Pm-3m SrHg(111) on Fm-3m CoSi2(111)
functional: ML-r2SCAN+rVV10
remark: this method failed a lab check
work of separation (WoS): 1.96 J m-2

HfO2(110) (Pca21)/orthorhombic BiVO4(010) stack
functional: ML-r2SCAN+rVV10
remark: this method failed a lab check
work of separation (WoS): 1.54 J m-2

Fm-3m CaF2(111) on C2/c PrNbO4(22-1)
functional: ML-r2SCAN+rVV10
remark: this method failed a lab check
work of separation (WoS): 1.34 J m-2

monoclinic Ba2Bi2O5(100)/rhombohedral KLuS2(0001) stack
functional: ML-r2SCAN+rVV10
remark: this method failed a lab check
work of separation (WoS): 0.47 J m-2

tetragonal In(101)/rhombohedral Ba3As2O8(0001) stack
functional: ML-r2SCAN+rVV10
remark: this method failed a lab check
work of separation (WoS): 0.36 J m-2

tetragonal Sn(100)/rhombohedral Bi2Se3(0001) stack
functional: ML-r2SCAN+rVV10
remark: this method failed a lab check
work of separation (WoS): 0.39 J m-2

orthorhombic Ca2GeO4(100)/tetragonal Ta2Se(001) stack
functional: ML-r2SCAN+rVV10
remark: this method failed a lab check
work of separation (WoS): 0.45 J m-2

tetragonal CuGaTe2(110)/trigonal Ta2C(0001) stack
functional: ML-r2SCAN+rVV10
remark: this method failed a lab check
work of separation (WoS): 2.68 J m-2